Estimates, from a fitted model

For each compound: ML-estimated band gap [eV]; ML-estimated formation enthalpy [eV/atom]; ML-estimated highest phonon frequency [cm-1]; ML-estimated bulk modulus [gigapascals]; ML-estimated Young's modulus [GPa]
CaMg₂P₂ 2.1 -1.12 320 58 105
Mg₀.₅Mn₀.₅SiN₂ 3.8 -1.23 960 180 249
W₀.₉₉In₀.₀₁O₃ 2.8 -2.18 1000 102 182
N₀.₇C₀.₃ 3.9 0.53 2600 12.0 17.2
MgSnAs2 1.1 -0.37 300 54 60
Na₂FeSn₃S₈ 1.5 -0.74 370 33.4 40.2
Ga₀.₉₇Bi₀.₀₃Se 2.0 -0.83 300 33.8 47.4
Ga₃K₃S₂₀Sn₇ 2.6 -0.81 400 24.8 37.4
Ga₀.₉In₀.₁P 2.2 -0.50 380 84 127
MnAs1.95P0.05O6 [P-31m] 3.0 -1.67 760 145 178
AgIn₀.₂Bi₀.₈Te₂ 0.24 -0.21 140 45.0 46.0
TbMoO4Cl 3.2 -2.67 870 64 72
Cs₃Bi₀.₉₅Sb₁.₀₅Br₉ [P3̄m1, #164] 2.4 -1.32 210 13.7 18.5
Sn₀.₈IPb₀.₂ 1.4 -0.46 110 21.2 24.4
Li₂EuIn₆GeSe₁₃ 1.8 -0.89 330 33.8 40.3
CsZrAuTe₅ 0.54 -0.70 220 23.7 32.9